triclinic HgZnBeSbP (P1), (011) slab | ML-r2SCAN | ionization potential: 4.7 eV
Zr0.42Ge0.33W0.18Ga0.07O2.145 glass | ML-r2SCAN+rVV10 (remark: a learned potential made the glass) | density: 5.1 g/cm³
HfH8C8O6 (P21) | ML-HSE06 | electronic permittivity: 2.7
trigonal ScCoSeO6 (P-31c) | ML-r2SCAN+U | hole mass: 5 m_e
monoclinic ZnV2O10P2 (P2_1/c), (21-1) slab, from the bulk band edges | ML-r2SCAN+U | ionization potential: 7.0 eV
In0.0625Al0.4375Ga0.5N–GaN heterointerface, coherently strained to (0001)-oriented GaN | ML-HSE06 + spin-orbit coupling (remark: this method failed a lab check) | electron barrier from the first layer into the second: -0.3 eV
YSc3Ni2 (Pmc21) | ML-r2SCAN | plasma frequency: 2.1 eV
amorphous SiO2/HfO2 interface modified by an oxide layer of 75 at.% Ti and 25 at.% Eu on a cation basis | ML-r2SCAN (remark: a learned potential made the glass; this method failed a lab check; the HfO2 is largely crystalline) | threshold shift: -0.14 V
Cu (111)/PbF2 (110) interface | ML-r2SCAN+rVV10 (remark: this method failed a lab check) | work of separation: 0.5 J/m²
rhombohedral NiGeF6 (R-3) | ML-r2SCAN | mean electron effective mass: 10 electron masses
hexagonal Zn6LaCa2 (P6/mmm) | ML-r2SCAN | bulk modulus: 50 GPa
orthorhombic LaInO3 (110) on monoclinic ZrSe3 (001) | ML-r2SCAN+rVV10 with HSE06 band edges | valence offset (film less substrate): -0.5 eV
Ge (111) covered by TiSb2 | ML-r2SCAN | interface energy: 0.9 J/m²
TbPO4 (I41/amd), Cl on O's site | ML-HSE06 (remark: further charges may be stable; 4f levels left out) | transition level above valence band (0/-1): 4.9 eV
crystalline W3TiN4/a-HfO2 gate stack | ML-r2SCAN (remark: a learned potential made the glass; this method failed a lab check) | effective work function: 4.2 eV
triclinic Y2Sc2BAl3O12 (P-1) | ML-HSE06 | formation energy: -3.4 eV per atom